tetragonal LaOF (100)/cubic Ge (100) heterojunction / ML-r²SCAN+rVV10 with HSE06 band edges / valence offset (film less substrate): -3.93 eV
Fm-3m HfO2(111) on Pnma SrH2(100) / ML-r²SCAN+rVV10 with HSE06 band edges / valence offset (film less substrate): -1.32 eV
hexagonal CdS (11-20)/orthorhombic ThSe2 (001) heterojunction / ML-r²SCAN+rVV10 with HSE06 band edges / valence offset (film less substrate): -1.24 eV
cubic MgSe2 (110)/orthorhombic YFeO3 (100) heterojunction / ML-r²SCAN+rVV10 with HSE06 band edges / valence offset (film less substrate): 1.65 eV